{"compound": "Fm-3m Ir(110) on R-3m PtCoO2(0001)", "method": "ML-r2SCAN+rVV10", "shortest interatomic distance across the interface [Å]": 2.58}
{"compound": "Fd-3m NdMg2(110) on I4/mmm Ca2ZrS4(101)", "method": "ML-r2SCAN+rVV10", "shortest interatomic distance across the interface [Å]": 2.46}
{"compound": "BaS (100) (Fm-3m) with a TaO2 (100) (P4_2/mnm) overlayer", "method": "ML-r2SCAN+rVV10", "shortest interatomic distance across the interface [Å]": 2.46}
{"compound": "In2O3 (100) (Ia-3) with an ErMg (110) (Pm-3m) overlayer", "method": "ML-r2SCAN+rVV10", "shortest interatomic distance across the interface [Å]": 1.96}